Ag₂MoNpO₆ (space group P1̄); ML-HSE; predicted band gap 2.11 eV
Cl₅Cs₂NRe (space group I4mm); ML-r²SCAN+rVV10; predicted band gap 1.52 eV
ZnPdF4 (space group P21/c), at 300 K; ML-r²SCAN+rVV10; isotopically pure lattice thermal conductivity 5.3 W/(m K)
a-Si₀.₄₅Y₀.₃₉Sc₀.₁₆O₁.₂₃₃N₀.₃₂₈; ML-HSE (remark: a learned potential made the glass); predicted gap with tail states 4.50 eV
Ag₂O₃Sr₂ (space group Fdd2), interstitial H, in the growth environment that most promotes this defect; ML-r²SCAN with HSE06 band edges (remark: further charges may be stable); formation energy with Fermi level in mid gap 0.99 eV
As₆Sb₄Te₁₈ (space group P2₁/c), N atom occupying a Te lattice site; ML-r²SCAN+rVV10 with HSE06 band edges (remark: further charges may be stable); transition level above valence band (0/-1) 0.01 eV
AcMg16S15N2 (space group P2); ML-r²SCAN; formation energy -1.60 eV per atom
HfK₄O₄ (100) (space group P2₁/c); ML-r²SCAN; ionization potential 3.42 eV